# Properties predicted by machine learning for possibly hypothetical materials

CoNiRh in I4/mmm, #139 was studied in ML-r2SCAN, where its rigidity modulus equals 102 GPa. CdO3Si in Pnma, #62 was studied in ML-r2SCAN+U, where its rigidity modulus equals 72 GPa. Within ML-r2SCAN, PmUSn3 in P4/mmm is found to have a rigidity modulus of 35.8 GPa. GeRbSb in R3m, #160 was studied in ML-r2SCAN+rVV10, where its rigidity modulus equals 18.5 GPa. BaSrMg2 in Fm-3m was studied in ML-r2SCAN, where its rigidity modulus equals 11.7 GPa. Within ML-r2SCAN, NiSn7Y3 in Amm2, #38 is found to have a rigidity modulus of 38.7 GPa. Within ML-r2SCAN, Ga2Ge5Y4 in P2/m, #10 is found to have a rigidity modulus of 54 GPa. Within ML-r2SCAN+U, LiO3V2 in C2/m, #12 is found to have a rigidity modulus of 92 GPa. Ni2Bi3PtO12 in C2/c was studied in ML-r2SCAN+rVV10, where its rigidity modulus equals 66 GPa. Within ML-r2SCAN, YNb2B4 in Immm is found to have a rigidity modulus of 179 GPa. ZrCrSi in Pnma was studied in ML-PBEsol, where its rigidity modulus equals 91 GPa. Within ML-r2SCAN, B2C4In3Pd15Sc6 in Pmm2, #25 is found to have a rigidity modulus of 54 GPa.